Machine-learning estimates, not calculations

Calculations on Au occupying one Ge site with the Cu-on-Si substitution as its nearest neighbour in SiGe, ordered as zinc blende (the real alloy is random) with ML-HSE06 (remark: shallow levels aren't counted) yield a -2/-3 level relative to the VBM of 1.06 eV.
Calculations on Ag substituting for Si paired with substitutional P on the Si site at nearest-neighbour distance in β-Si3N4 (P63/m) with surrogate HSE06 yield a complex binding energy for total charge -4 of -0.49 eV.
With estimated r2SCAN, we obtain for Ge interstitial carrying total charge +2 in Sc2O3 (Ia-3) (bixbyite) a migration enthalpy of 1.54 eV.
With surrogate HSE06, we obtain for Ti in place of one In atom paired with substitutional Zn on the In sublattice in ZB InP a stabilization energy of the pair in Ti_In(+1) + Zn_In(-1) → Ti_In–Zn_In(0) of 0.31 eV.